Estimated by a model fitted to DFT

Calculations on tetragonal Ir3Si(001) on top of rhombohedral LaAlO3(01-12) with surrogate r2SCAN+rVV10 (remark: this method failed a lab check: work of separation) yield a work of interfacial separation of 1.8 J/m².

With surrogate r2SCAN+rVV10, we obtain for hexagonal MgTe(11-20) on top of orthorhombic Ag2BaSnS4(100) a work of interfacial separation of 0.7 J/m².

With surrogate r2SCAN+rVV10, we obtain for Pnma SrZrO3(010) on Pa-3 RuSe2(100) a work of interfacial separation of 0.8 J/m².

Calculations on α-B6O(01-12) on top of orthorhombic Ta3N5(110) with surrogate r2SCAN+rVV10 yield a work of interfacial separation of 2.2 J/m².

With surrogate r2SCAN+rVV10, we obtain for tetragonal Zr3GeO8(103) on top of rhombohedral CaCN2(11-20) a work of interfacial separation of 1.3 J/m².

With surrogate r2SCAN+rVV10, we obtain for tetragonal ZnCN2(110) on top of cubic ScF3(110) a work of interfacial separation of 0.5 J/m².

Calculations on P63/mmc TiSe(10-10) on I4/mcm Ta5Si3(110) with surrogate r2SCAN+rVV10 yield a work of interfacial separation of 2.5 J/m².

With surrogate r2SCAN+rVV10, we obtain for P213 CoSi(110) on Pm-3m TmIn3(110) a work of interfacial separation of 2.7 J/m².

Calculations on hexagonal Ru7B3(11-20) on top of orthorhombic Ru2Si(010) with surrogate r2SCAN+rVV10 yield a work of interfacial separation of 4.9 J/m².

With surrogate r2SCAN+rVV10, we obtain for rhombohedral Cs2O(0001) on top of tetragonal KInTe2(100) a work of interfacial separation of 0.3 J/m².

With surrogate r2SCAN+rVV10, we obtain for hexagonal YGa2(0001) on top of cubic ZnSe(111)A (remark: this method failed a lab check: work of separation) a work of interfacial separation of 2 J/m².

Calculations on B2 ErMg(111) on top of cubic TiW(111) [bcc (111)] with surrogate r2SCAN+rVV10 yield a work of interfacial separation of 3.6 J/m².

Calculations on Pnma SrHfO3(101) on P4/nmm ThOS(001) with surrogate r2SCAN+rVV10 yield a work of interfacial separation of 1 J/m².

Calculations on B2 HoRh(100) on top of rhombohedral BaGeF6(10-10) with surrogate r2SCAN+rVV10 (remark: this method failed a lab check: work of separation) yield a work of interfacial separation of 1.5 J/m².

Calculations on orthorhombic NiSi(001) on top of orthorhombic Co2Si(001) with surrogate r2SCAN+rVV10 yield a work of interfacial separation of 3.9 J/m².

With surrogate r2SCAN+rVV10, we obtain for α-Ga(001) on top of tetragonal TiAl3(001) a work of interfacial separation of 2.9 J/m².

With surrogate r2SCAN+rVV10, we obtain for rhombohedral KSmS2(0001) on top of hexagonal MoS2(0001) a work of interfacial separation of 0.3 J/m².

Calculations on triclinic Ca2V2O7(001) on top of cubic NaCl(110) with surrogate r2SCAN+rVV10 yield a work of interfacial separation of 0.6 J/m².

With surrogate r2SCAN+rVV10, we obtain for P4/nmm ZrSiSe(001) on Pnma Ni2Ge(100) a work of interfacial separation of 1.3 J/m².

With surrogate r2SCAN+rVV10, we obtain for tetragonal Nb21S8(100) on top of tetragonal HfSiS(001) a work of interfacial separation of 1.9 J/m².

Calculations on cubic Ge(111) on top of rhombohedral RbSmO2(10-11) with surrogate r2SCAN+rVV10 yield a work of interfacial separation of 0.8 J/m².

With surrogate r2SCAN+rVV10, we obtain for hexagonal Ru(0001) on top of α-Ti3SiC2(0001) a work of interfacial separation of 5.5 J/m².

With surrogate r2SCAN+rVV10, we obtain for orthorhombic Pd3Te2(010) on top of cubic SiGe(110) (remark: this method failed a lab check: work of separation) a work of interfacial separation of 1.8 J/m².

With surrogate r2SCAN+rVV10, we obtain for Fm-3m Co2MnSi(111) on R-3m KYS2(0001) (remark: this method failed a lab check: work of separation) a work of interfacial separation of 0.5 J/m².

With surrogate r2SCAN+rVV10, we obtain for Immm Na2PtO2(011) on P-3m1 MgCl2(0001) a work of interfacial separation of 0.3 J/m².

With surrogate r2SCAN+rVV10, we obtain for monoclinic YTaO4(001) on top of α-BiTaO4(010) a work of interfacial separation of 0.5 J/m².

With surrogate r2SCAN+rVV10, we obtain for orthorhombic Gd3NbO7(010) on top of orthorhombic MgGeN2(010) a work of interfacial separation of 1.2 J/m².

Calculations on tetragonal Zr3Si(110) on top of perovskite NdScO3(100) with surrogate r2SCAN+rVV10 (remark: this method failed a lab check: work of separation) yield a work of interfacial separation of 2.3 J/m².

Calculations on rhombohedral Bi(01-12) on top of trigonal ZrS2(0001) with surrogate r2SCAN+rVV10 (remark: this method failed a lab check: work of separation) yield a work of interfacial separation of 0.3 J/m².

With surrogate r2SCAN+rVV10, we obtain for the MoN(10−10) (δ-MoN type)–Pb(001) interface (remark: this method has passed no lab check, and failed one on pairs that react) a work of separation (WoS) of 1 J/m².

Calculations on the TiB(210) (FeB type)–Sr(111) interface with surrogate r2SCAN+rVV10 (remark: this method has passed no lab check, and failed one on pairs that react) yield a work of separation (WoS) of 1.8 J/m².

With surrogate r2SCAN+rVV10, we obtain for P4/mmm TiAl(001) on P4/mbm KAlF4(001) (remark: this method failed a lab check: work of separation) a work of interfacial separation of 0.1 J/m².